These calculated values have been blurred a little, so none is exact.

Result for 1L-WS2 supported on Hf(0001), approximate r2SCAN+rVV10 level, unrelaxed work of adhesion: about 2.81 J/m2.
Question: For Pm-3m YB6(110) deposited on C2/m Ga2O3(100) (remark: this method failed a lab check: work of separation), what is the work of separation per unit area in approximate r2SCAN+rVV10? Answer: 1.35 J/m2.
Estimated E_seg per defect for a Σ9(221) grain boundary in Ir with H in hole 1 and H in hole 2 and H in hole 3 (approximate r2SCAN (VASP, on a learned potential's structure, mesh ang: 32)): -0.78 eV.
The approximate r2SCAN+rVV10 with HSE06 band edges number for the ΔEc (top layer relative to the bottom layer) of 1L-WSeTe/1L-MoSeTe is 0.29 eV.
For reference, the approximate DFT (r2SCAN) (+/0) level relative to the valence band maximum for the C–N complex (C(O)–N(O)) in monoclinic hafnium zirconate (Pc, modeled as an ordered alloy) (remark: a level of C_O–N_O may be missing) is 2.48 eV.
At the approximate r2SCAN+rVV10 with HSE06 band edges level, the ΔEc (film relative to the substrate) for a Fm-3m RbF(100)/P63/mmc Al5C3N(0001) stack is about -0.20 eV.
If approximate DFT (r2SCAN) is used for an interstitial Na atom at the Si0.75Ge0.25-on-Si(001) interface (1.69 × 10¹⁴ atoms per square centimeter) (remark: the alloy is an ordered stand-in), the resulting energy to transfer the dopant from the Si0.75Ge0.25 interior to the interface is about 0.03 eV.
Approximate r2SCAN+rVV10 with HSE06 band edges predicts the ΔEv (film relative to the substrate) for an I-42d ZnSiAs2(110)/Pm-3m RbHgF3(110) stack to be about 1.8 eV.
For the As–C complex (As(Si)–C(O)) in alpha-quartz silicon(IV) oxide (P3221) (remark: As_Si–C_O can rearrange into a lower defect; the host may rearrange around As_Si–C_O(+2)), approximate hybrid DFT (HSE06) gives the metastable (3+/2+) level's depth below the conduction band minimum as about 7.45 eV.
